ML estimates for possibly hypothetical materials (not first-principles results):

ML-r²SCAN+rVV10 run on AgAlTe2 [P-4m2], T/K = 300 finished: isotope-pure lattice thermal conductivity (LTC) = 2.1 W m-1 K-1
ML-r²SCAN+U+rVV10 run on AgScNO5 [P-1] finished: estimated band gap = 0.8 eV